{"compound": "MgZn₂TeO₆", "space_group": "P6₃mc, hexagonal", "method": "ML-r²SCAN", "vibrational contribution to the free energy at 600 K [meV per atom]": -39}
{"compound": "KSb3(TeO4)2(OH)6", "space_group": "R-3m", "method": "ML-r²SCAN", "vibrational contribution to the free energy at 600 K [meV per atom]": 25}